{"formula": "C49 ZrSi2 (010) deposited on tetragonal Ba2PbO4 (001)", "xc": "ML-r2SCAN+rVV10 with HSE06 band edges", "remark": "this method failed a lab check", "electron injection barrier [eV]": -0.21}
{"formula": "hexagonal MoN (11-20) deposited on monoclinic Zn2V2O7 (110), fit 2", "xc": "ML-r2SCAN+rVV10 with HSE06 band edges", "remark": "this method failed a lab check", "electron injection barrier [eV]": 0.30}
{"formula": "1T-PdTe2 (0001) deposited on monoclinic Ga2O3 (100)", "xc": "ML-r2SCAN+rVV10 with HSE06 band edges", "remark": "this method failed a lab check", "electron injection barrier [eV]": 1.00}
{"formula": "orthorhombic V3B4 (112) deposited on tetragonal NiF2 (110)", "xc": "ML-r2SCAN+rVV10 with HSE06 band edges", "remark": "this method failed a lab check", "electron injection barrier [eV]": 2.60}
{"formula": "body-centered tetragonal In (101) deposited on cubic CoO (100)", "xc": "ML-r2SCAN+rVV10 with HSE06 band edges", "remark": "this method failed a lab check", "electron injection barrier [eV]": 2.00}
{"formula": "Fm-3m Co2FeSi(110) on F-43m HfPdSn(100)", "xc": "ML-r2SCAN+rVV10 with HSE06 band edges", "remark": "this method failed a lab check", "electron injection barrier [eV]": 0.23}
{"formula": "Fd-3m LuRh2(100) on Fm-3m HgF2(111)", "xc": "ML-r2SCAN+rVV10 with HSE06 band edges", "remark": "this method failed a lab check", "electron injection barrier [eV]": -0.21}
{"formula": "hexagonal NbN (10-10) deposited on tetragonal LaCuOS (001)", "xc": "ML-r2SCAN+rVV10 with HSE06 band edges", "remark": "this method failed a lab check", "electron injection barrier [eV]": 2.47}
{"formula": "fluorite-type NiSi2 (110) deposited on hexagonal WSe2 (0001)", "xc": "ML-r2SCAN+rVV10 with HSE06 band edges", "remark": "this method failed a lab check", "electron injection barrier [eV]": 0.86}
{"formula": "hexagonal TaSi2 (0001) deposited on trigonal Rb2PtC2 (10-10)", "xc": "ML-r2SCAN+rVV10 with HSE06 band edges", "remark": "this method failed a lab check", "electron injection barrier [eV]": 0.97}
{"formula": "orthorhombic Ru5Si3 (010) deposited on orthorhombic K2Se3 (110), fit 3", "xc": "ML-r2SCAN+rVV10 with HSE06 band edges", "remark": "this method failed a lab check", "electron injection barrier [eV]": 0.89}
{"formula": "monoclinic Pt6Si5 (001) deposited on trigonal TiS2 (0001)", "xc": "ML-r2SCAN+rVV10 with HSE06 band edges", "remark": "this method failed a lab check", "electron injection barrier [eV]": 0.22}
{"formula": "tetragonal TiAl (101) deposited on rhombohedral Bi2Se3 (0001)", "xc": "ML-r2SCAN+rVV10 with HSE06 band edges", "remark": "this method failed a lab check", "electron injection barrier [eV]": -0.67}
{"formula": "P63/mmc Tb(10-11) on P21/m HfS3(001)", "xc": "ML-r2SCAN+rVV10 with HSE06 band edges", "remark": "this method failed a lab check; 4f levels left out", "electron injection barrier [eV]": -0.04}
{"formula": "tetragonal CoPt (101) deposited on orthorhombic InSbS3 (001)", "xc": "ML-r2SCAN+rVV10 with HSE06 band edges", "remark": "this method failed a lab check", "electron injection barrier [eV]": 0.49}
{"formula": "orthorhombic Ti3B4 (001) deposited on cubic RbCl (100), fit 2", "xc": "ML-r2SCAN+rVV10 with HSE06 band edges", "remark": "this method failed a lab check", "electron injection barrier [eV]": 0.42}